Estimated by a model fitted to DFT

{"formula": "Mo(110) (Im-3m)/RhF3(01-12) (R-3c)", "xc": "ML-r²SCAN+rVV10", "remark": "this method failed a lab check: work of separation", "interface separation energy [J m⁻²]": 2.69}
{"formula": "TiAlN2(110) (P4/mmm) [rock salt (100)]/Cu3Sn(001) (Pmmn)", "xc": "ML-r²SCAN+rVV10", "interface separation energy [J m⁻²]": 1.13}
{"formula": "FeAl6(001) (Cmcm)/Co2MnSn(111) (Fm-3m)", "xc": "ML-r²SCAN+rVV10", "interface separation energy [J m⁻²]": 4.34}
{"formula": "R-3m Al4C3(0001) on Fm-3m RbF(100)", "xc": "ML-r²SCAN+rVV10", "interface separation energy [J m⁻²]": 0.53}
{"formula": "TiAl(101) (P4/mmm)/AcH2(110) (Fm-3m)", "xc": "ML-r²SCAN+rVV10", "interface separation energy [J m⁻²]": 1.46}
{"formula": "W2B(001) (I4/mcm)/ThP(100) (Fm-3m)", "xc": "ML-r²SCAN+rVV10", "interface separation energy [J m⁻²]": 3.14}
{"formula": "Cu(110) (Fm-3m)/In(101) (I4/mmm)", "xc": "ML-r²SCAN+rVV10", "interface separation energy [J m⁻²]": 2.24}
{"formula": "LaCu2(0001) (P6/mmm)/Bi2Ir2O7(111) (Fd-3m)", "xc": "ML-r²SCAN+rVV10", "interface separation energy [J m⁻²]": 4.14}
{"formula": "ScPt3(100) (Pm-3m)/CuInSe2(110) (I-42d)", "xc": "ML-r²SCAN+rVV10", "remark": "this method failed a lab check: work of separation", "interface separation energy [J m⁻²]": 1.92}
{"formula": "Fm-3m InTe(111) on Pm-3n Nb3Ge(100)", "xc": "ML-r²SCAN+rVV10", "interface separation energy [J m⁻²]": 2.41}
{"formula": "ScTaO4(110) (P2/c)/LiCl(100) (Fm-3m)", "xc": "ML-r²SCAN+rVV10", "interface separation energy [J m⁻²]": 0.45}
{"formula": "Ca3AsN(100) (Pnma)/CaF2(110) (Fm-3m)", "xc": "ML-r²SCAN+rVV10", "interface separation energy [J m⁻²]": 1.27}
{"formula": "MgO(100) (Fm-3m)/YSF(0001) (P63/mmc)", "xc": "ML-r²SCAN+rVV10", "interface separation energy [J m⁻²]": 0.7}
{"formula": "AgAlTe2(110) (I-42d)/WSe2(0001) (P63/mmc)", "xc": "ML-r²SCAN+rVV10", "interface separation energy [J m⁻²]": 0.21}
{"formula": "IrO2(100) (P42/mnm)/HfO2(001) (P42/nmc)", "xc": "ML-r²SCAN+rVV10", "remark": "this method failed a lab check: work of separation", "interface separation energy [J m⁻²]": 2.48}
{"formula": "AuZn(100) (Pm-3m)/As2Te3(001) (C2/m)", "xc": "ML-r²SCAN+rVV10", "remark": "this method failed a lab check: work of separation", "interface separation energy [J m⁻²]": 1.16}
{"formula": "ThTe(111) (Pm-3m)/Cu(110) (Fm-3m)", "xc": "ML-r²SCAN+rVV10", "interface separation energy [J m⁻²]": 2.64}
{"formula": "Fm-3m NbN(100) on Fd-3m LiGa(111)", "xc": "ML-r²SCAN+rVV10", "interface separation energy [J m⁻²]": 1.3}
{"formula": "GaF3(10-14) (R-3c)/CdO(100) (Fm-3m)", "xc": "ML-r²SCAN+rVV10", "interface separation energy [J m⁻²]": 0.77}
{"formula": "Pm(0001) (P63/mmc)/GaN(0001)B (P63mc)", "xc": "ML-r²SCAN+rVV10", "remark": "this method failed a lab check: work of separation", "interface separation energy [J m⁻²]": 3.26}
{"formula": "Sc2C(0001) (P-3m1)/CaMg2As2(0001) (P-3m1)", "xc": "ML-r²SCAN+rVV10", "remark": "this method failed a lab check: work of separation", "interface separation energy [J m⁻²]": 1.36}
{"formula": "Pt2Ge(10-10) (P-62m)/Nb3Si2(100) (P4/mbm)", "xc": "ML-r²SCAN+rVV10", "interface separation energy [J m⁻²]": 4.8}
{"formula": "ThIr5(0001) (P6/mmm)/LaRh2(111) (Fd-3m)", "xc": "ML-r²SCAN+rVV10", "interface separation energy [J m⁻²]": 4.31}
{"formula": "P4/mbm Nb3Si2(100) on P4/mmm TiAl(101)", "xc": "ML-r²SCAN+rVV10", "interface separation energy [J m⁻²]": 3.58}